# Surrogate-model predictions for possibly hypothetical materials (not first-principles results)

Q: What does ML-r²SCAN+rVV10 give for Li2AtBr [P3m1]?
A: The electron band mass is 0.32 m_0.

Q: What does ML-DFT (r2SCAN) give for Ba(BF4)(PF6) [P-62m]?
A: The electron band mass is 0.69 m_0.

Task: estimate the ML-r²SCAN+rVV10 result for NH4F·NH3 [Pca2_1].
Answer: electron band mass 0.59 m_0

Task: estimate the ML-DFT (r2SCAN) result for Li2Cd2O3 [R-3m].
Answer: electron band mass 0.28 m_0

Q: What does ML-r²SCAN+rVV10 give for SbO3 [P2_1/m]?
A: The electron band mass is 0.66 m_0.

Task: estimate the ML-r²SCAN+rVV10 result for C10H18N4O4S3 [P-1].
Answer: electron band mass 7.1 m_0

Q: What does ML-r²SCAN+rVV10 give for Cs2AgYBr6 [C2/m]?
A: The electron band mass is 0.72 m_0.

Q: What does ML-r²SCAN+rVV10 give for potassium tetrathiomolybdate [Pnma]?
A: The electron band mass is 1.33 m_0.

Q: What does ML-r²SCAN+rVV10 give for Rb2Ba2Ca2MgSb4 [P-4m2]?
A: The electron band mass is 0.52 m_0.

Q: What does ML-DFT (r2SCAN) give for K2Ba3SrTc2N8 [P21/m]?
A: The electron band mass is 1.29 m_0.

Q: What does ML-DFT (r2SCAN) give for KLi6AsO6 [R-3m]?
A: The electron band mass is 0.58 m_0.

Task: estimate the ML-r²SCAN+rVV10 result for Rb2MgSiTe4 [I-42m].
Answer: electron band mass 0.42 m_0

Q: What does ML-r²SCAN+U+rVV10 give for NH4CuPO4·H2O [Pc]?
A: The electron band mass is 14.7 m_0.

Q: What does ML-r²SCAN+rVV10 give for CsLaS2 [P6_3/mmc]?
A: The electron band mass is 0.61 m_0.

Q: What does ML-DFT (r2SCAN) give for CsRb2Ca2F7 [I4/mmm]?
A: The electron band mass is 0.54 m_0.

Q: What does ML-r²SCAN+rVV10, without spin-orbit coupling, over all directions give for GaAl15C8S8 [C2]?
A: The electron band mass is 0.40 m_0.

Q: What does ML-r²SCAN+U give for SrPO3 [P-1]?
A: The electron band mass is 1.40 m_0.

Task: estimate the ML-DFT (r2SCAN) result for H8Si9C4O15F6 [P1].
Answer: electron band mass 3.3 m_0

Q: What does ML-r²SCAN+U give for FeTiB2O6 [Immm]?
A: The electron band mass is 5.3 m_0.

Q: What does ML-DFT (r2SCAN) give for Na2Cd3Si3Se10 [C2/c]?
A: The electron band mass is 0.271 m_0.

Task: estimate the ML-DFT (r2SCAN) result for KLaTiO4 [P-1].
Answer: electron band mass 3.4 m_0

Q: What does ML-DFT (r2SCAN) give for AgBiCl4 [P2/c]?
A: The electron band mass is 1.07 m_0.

Q: What does ML-r²SCAN+rVV10 give for C2H10N2OS3W [P21/c]?
A: The electron band mass is 4.2 m_0.

Q: What does ML-r²SCAN, without spin-orbit coupling, over all directions give for Lu3Ga5O12 garnet?
A: The electron band mass is 0.33 m_0.

Q: What does ML-r²SCAN+rVV10 give for C4H4ClNOS [P-1]?
A: The electron band mass is 4.6 m_0.

Q: What does ML-r²SCAN+rVV10 give for GaPoCl [R3]?
A: The electron band mass is 0.255 m_0.

Task: estimate the ML-DFT (r2SCAN) result for beryllium phosphate [R3].
Answer: electron band mass 0.55 m_0

Q: What does ML-DFT (r2SCAN) give for Ba3CaH2S3 [P4/mmm]?
A: The electron band mass is 0.55 m_0.

Q: What does ML-DFT (r2SCAN) give for Hg3WF10 [Cmcm]?
A: The electron band mass is 0.71 m_0.

Task: estimate the ML-DFT (r2SCAN) result for EuMg(CO3)2 [R-3].
Answer: electron band mass 1.21 m_0

Q: What does ML-r²SCAN+rVV10 give for RbS3 [P2_1/c]?
A: The electron band mass is 1.60 m_0.

Q: What does ML-r²SCAN+rVV10 give for Al4SeS3Cl4 [Pca21]?
A: The electron band mass is 0.66 m_0.